ML estimates for known or invented materials:

[ML-r2SCAN on a learned potential's paths] Ba1 Hf1 O9 Si3 (space group P-6c2, No. 188), Ba interstitial migration, ion charge: 2, path: the easiest: diffusion energy barrier = 2.9 eV